Machine-learning estimates, not calculations

ML-r2SCAN run on β-gallium(III) oxide (C2/m), Wᵢ migration, +3 charge state finished: migration barrier = 1.51 eV
surrogate r2SCAN run on bixbyite indium(III) oxide (Ia-3), Pdᵢ migration, +4 charge state finished: migration barrier = 1.75 eV
ML-r2SCAN run on zinc telluride, Feᵢ migration, neutral finished: migration barrier = 0.51 eV
estimated HSE06 run on rhombohedral LAO (R-3c), Taᵢ migration, +5 charge state finished: migration barrier = 3.55 eV
ML-predicted r2SCAN run on indium phosphide, Nbᵢ migration, +1 charge state finished: migration barrier = 1.2 eV
estimated HSE06 run on gallium nitride, v_{Ga}-mediated Sr_{Ga} diffusion, -4 charge state finished: migration barrier = 2.64 eV
ML-predicted r2SCAN run on polar orthorhombic hafnia (Pca2₁), v_{O}-mediated P_{O} diffusion, +1 charge state finished: migration barrier = 1.65 eV
ML-estimated r2SCAN run on hexagonal lanthana (P-3m1), v_{La}-mediated Na_{La} diffusion, -5 charge state finished: migration barrier = 1.64 eV